Machine-learning estimates, not calculations

Within surrogate HSE06, a nitrogen dopant on an oxygen site complexed with a tellurium dopant on an oxygen site in monoclinic HfO2 is found to have a binding energy (positive if they attract) (N_O(+1) + Te_O(+2) → N_O–Te_O(+3)) of 2.43 eV.